Compound	Space group	Method	Hole mass (in the ab plane) [m_e]
hexagonal zinc yttrium oxide (Zn₂Y₂O₅)	P6₃/mmc	ML-r2SCAN meta-GGA	1.4
trigonal rubidium lithium rhodium bromide (Rb₂LiRhBr₆)	P-3m1	ML-r²SCAN+rVV10	2.8
Nd3MnAlS7	P63	ML-r2SCAN meta-GGA	3
tetragonal lithium protactinium plutonium nitride (Li₂PaPuN₄)	I-4m2	ML-r2SCAN meta-GGA	1.5
rhombohedral BaLaAsS	R3m	ML-r²SCAN+rVV10	0.8
rhombohedral BaW₂(PO₄)₂	R-3	ML-r²SCAN+U	2.0
tetragonal sodium zinc hydride (Na₃ZnH₅)	I4/mcm	ML-r2SCAN meta-GGA	1.4
tetragonal LiAuC₂₂Br₂F₁₅	I4/mmm	ML-r²SCAN+rVV10	3.0
NaMgCrF6	P-31c	ML-r²SCAN+U	37
Ra3Ti2O8	R-3m	ML-r²SCAN+U	5
tetragonal AlVO₄ (aluminum orthovanadate)	I-4	ML-r2SCAN meta-GGA	6
trigonal strontium manganese tantalum oxide (Sr₃MnTa₂O₉)	P-3m1	ML-r²SCAN+U	2.6